ML-r²SCAN+rVV10 gives Cu2Sn20Ge5Pt3 (C222_1, no. 20) a predicted band gap Eg of 0.0 eV.
ML-r²SCAN predicts that PuInSc2O8 (Cmmm, no. 65) has an ε∞ of 5.6.
ML-r²SCAN gives an isolated Co impurity in platinum a ΔH_sol (elemental solute reference) of -0.6 eV.
an ML model of a dielectric-dependent hybrid with spin–orbit coupling predicts that the interface of La0.5Bi0.5Al0.25Sc0.75O3 with LaAl0.75Y0.25O3 on a (001) LSAT substrate (remark: this method failed a lab check) has a VBO (La0.5Bi0.5Al0.25Sc0.75O3 − LaAl0.75Y0.25O3) of 0.9 eV.
ML-r²SCAN gives CuTl2KO2 (Pnnm, no. 58) a conduction-band effective mass of 0.5 m0.
ML-r²SCAN with HSE06 band edges gives a Ta2C/α-Ga2O3(0001) stack (remark: this method failed a lab check) a barrier height ΦBn of 0.1 eV.
ML-HSE06 gives ReCs3F8 (C222, no. 21) a predicted band gap Eg of 2.9 eV.
ML-r²SCAN gives the (114) surface plane of K2RbH3 (Immm, no. 71) a surface energy σ of 0.2 J/m2.
ML-r²SCAN predicts that an isolated Hf impurity in molybdenum has a ΔH_sol (elemental solute reference) of -0.5 eV.
ML-r²SCAN predicts that Sm9Mg4ErSi6 (P4_2/nmc, no. 137) has a formation energy of -0.6 eV/atom.
ML-r²SCAN+rVV10 gives the (0001) surface plane of Hf3InS6 (P-31m, no. 162) a work function of 4.0 eV.
ML-r²SCAN+rVV10 with HSE06 band edges gives NbB(010) deposited on LaCuOSe(102) (remark: this method failed a lab check) a barrier height ΦBn of 1.1 eV.